Output of a DFT surrogate for possibly hypothetical materials (not calculations).

Crystal, Symmetry, Case, Functional, Remark, Result
a-Si₀.₆₂B₀.₃₂Al₀.₀₆O₀.₆₉N₀.₇₅, -, -, ML-r2SCAN+rVV10, a learned potential made the glass, gravimetric density 2.50 g/cm^3
orthorhombic Sr₂Si, Pnma, -, ML-r2SCAN, -, electron effective mass 0.29 m₀
monoclinic TmY₃Fe₄O₁₂, Pm, -, ML-r2SCAN+U, -, electron effective mass 8.3 m₀
monoclinic ZnZrNb₂O₈, C2/c, temperature: 300, ML-r2SCAN, -, "average lattice thermal conductivity κL at 300 K without isotope scattering (Boltzmann transport equation, r2SCAN) 3.14 W/m·K"
monoclinic Zn₂AlPN₄, Pc, -, ML-r2SCAN+rVV10, -, shear modulus of elasticity 116 GPa
a-La₂O₃-WO₃ (molar ratio 48.1:51.9), -, -, ML-r2SCAN+rVV10, a learned potential made the glass, energy of formation -3.19 eV atom⁻¹
Zr3Co on amorphous ZrO2 with 4.5 O/nm² between them, -, -, ML-r2SCAN, a learned potential made the glass; this method failed a lab check, effective work function 3.59 eV
Ba2MgGe2O7, P-421m, "Ga on Ge's site, in the growth that favours it most", ML-r2SCAN with HSE06 band edges, further charges may be stable, formation energy with the Fermi level at midgap 0.71 eV